Learned estimates of DFT results (not first-principles results)

[ML-DFT-r2SCAN] Sc5Ge6 in Cmmm: elastic tensor component C66 = 51.2 GPa
[ML-DFT-r2SCAN] SnZnPt6 in Cm: elastic tensor component C66 = 77.5 GPa
[ML-DFT-r2SCAN] BaHgZn2F8 in I-4: elastic tensor component C66 = 13.9 GPa
[ML-DFT-r2SCAN] PtNb2Mg10Li2Se18 in Pmm2: elastic tensor component C66 = 24.6 GPa
[ML-r2SCAN+rVV10] Ba2RhInSe5 in Cmc21: elastic tensor component C66 = 27.4 GPa
[ML-DFT-r2SCAN] Pd4Co5Hf in P4/mmm: elastic tensor component C66 = 66.0 GPa
[ML-DFT-r2SCAN] Ba2TeW2O10 in P-1: elastic tensor component C66 = 30.6 GPa
[ML-DFT-r2SCAN] LaVO4 in Cmcm: elastic tensor component C66 = 12.3 GPa
[ML-r2SCAN+U] Ni3Na2O6 in P-1: elastic tensor component C66 = 65.1 GPa
[ML-DFT-r2SCAN] Au4AgSn2Ge3 in P-4m2: elastic tensor component C66 = 15.1 GPa
[ML-DFT-r2SCAN] InPdZn3 in C2/m: elastic tensor component C66 = 35.3 GPa
[ML-DFT-r2SCAN] Rh6CoSc in Immm: elastic tensor component C66 = 136.8 GPa
[ML-DFT-r2SCAN] Au12Pd3Mg in P4/mmm: elastic tensor component C66 = 36.1 GPa
[ML-DFT-r2SCAN] Hg2Zn3MgTe6 in P1: elastic tensor component C66 = 20.1 GPa
[ML-DFT-r2SCAN] FeAg5 in Cmmm: elastic tensor component C66 = 44.4 GPa
[ML-DFT-r2SCAN] Co2AgIr3 in P4/mmm: elastic tensor component C66 = 79.9 GPa
[ML-r2SCAN+rVV10] TiTbSb in I4/mmm: elastic tensor component C66 = 78.4 GPa
[ML-DFT-r2SCAN] Ba9Ti10Ga3Bi3Sb3 in Cmmm: elastic tensor component C66 = 25.7 GPa
[ML-DFT-r2SCAN] Mg8N in I4/mmm: elastic tensor component C66 = 20.1 GPa
[ML-r2SCAN+rVV10] RhLa4Se2O in P2/m: elastic tensor component C66 = 33.9 GPa
[ML-DFT-r2SCAN] Sc8SnRu3Pt4 in P4/mmm: elastic tensor component C66 = 59.8 GPa
[ML-r2SCAN+U] Mg2NiIrO6 in P21/c: elastic tensor component C66 = 77.0 GPa
[ML-DFT-r2SCAN] CuIrTi4 in P4/mmm: elastic tensor component C66 = 71.5 GPa
[ML-r2SCAN+rVV10] Tl2SnSe3 in C2/m: elastic tensor component C66 = 9.1 GPa